Surrogate-model predictions

## Fe(110) [Im-3m] on an AlGaN2(010) [Pmc2_1] [wurtzite (10-10)] substrate
estimated r2SCAN+rVV10 results
remark: this method failed a lab check: work of separation
work of separation: 2.44 J m⁻²

## SrPd5(0001) [P6/mmm] on a PdCu3(111) [Pm-3m] substrate
estimated r2SCAN+rVV10 results
work of separation: 3.45 J m⁻²

## CdBr2(0001) [P6_3mc] on a ZnRh2O4(110) [Fd-3m] substrate
estimated r2SCAN+rVV10 results
work of separation: 0.87 J m⁻²

## Cu(100) [Fm-3m] on a Cu2ZnSiS4(010) [Pmn2_1] substrate
estimated r2SCAN+rVV10 results
remark: this method failed a lab check: work of separation
work of separation: 1.14 J m⁻²

## Co2MnSi(110) [Fm-3m] on a ScPtSb(110) [F-43m] substrate
estimated r2SCAN+rVV10 results
remark: this method failed a lab check: work of separation
work of separation: 2.7 J m⁻²

## Fm-3m Na2Se(110) on Pnnm CaBr2(110)
estimated r2SCAN+rVV10 results
work of separation: 0.37 J m⁻²

## IrSi(011) [Pnma] on a Ba2ZnSb2(011) [Ibam] substrate
estimated r2SCAN+rVV10 results
remark: this method failed a lab check: work of separation
work of separation: 1.58 J m⁻²

## Fd-3m Ge(110) on Fm-3m SrSe(100)
estimated r2SCAN+rVV10 results
work of separation: 0.48 J m⁻²